Machine-learning estimates, not calculations

{"formula": "Ga₄GeO₈(201̄) covered by LaPd₃(111)", "xc": "ML-estimated r2SCAN+rVV10", "remark": "this method failed a lab check: work of separation", "work of separation [J/m²]": 1}
{"formula": "P42/mnm MgSb2O6(001) on Fm-3m CaF2(111)", "xc": "ML-estimated r2SCAN+rVV10", "work of separation [J/m²]": 1.01}
{"formula": "Pm-3m HfRu(110) on Im-3m Ra(110)", "xc": "ML-estimated r2SCAN+rVV10", "work of separation [J/m²]": 1.83}
{"formula": "Sr₂Nb₂O₇(010) covered by Na₂Se(110)", "xc": "ML-estimated r2SCAN+rVV10", "work of separation [J/m²]": 0.56}
{"formula": "Ta₃B₂(110) covered by Ir(100)", "xc": "ML-estimated r2SCAN+rVV10", "work of separation [J/m²]": 6.86}
{"formula": "B(101̄1) covered by SnSe₂(0001)", "xc": "ML-estimated r2SCAN+rVV10", "work of separation [J/m²]": 1.81}
{"formula": "Al(001) on a TaN-terminated Ta₂N(112̄1) substrate", "xc": "ML-estimated r2SCAN+rVV10", "remark": "this method has passed no lab check, and failed one on pairs that react", "work of separation [J/m²]": 3.08}
{"formula": "Nd₂O₂Se(0001) covered by Mg₂Sn(111)", "xc": "ML-estimated r2SCAN+rVV10", "work of separation [J/m²]": 0.93}
{"formula": "I41/amd Sn(100) on I4/mmm WSi2(101)", "xc": "ML-estimated r2SCAN+rVV10", "work of separation [J/m²]": 1.55}
{"formula": "Al₃Sc(111) on a Ta₂O₅(110) substrate", "xc": "ML-estimated r2SCAN+rVV10", "remark": "this method failed a lab check: a work of adhesion's change between two substrates", "work of separation [J/m²]": 1.35}
{"formula": "I41md TaAs(103) on P63/mmc Ru(0001)", "xc": "ML-estimated r2SCAN+rVV10", "work of separation [J/m²]": 3.72}
{"formula": "Y₂C(101̄4) covered by Mo₂N(001)", "xc": "ML-estimated r2SCAN+rVV10", "work of separation [J/m²]": 2.43}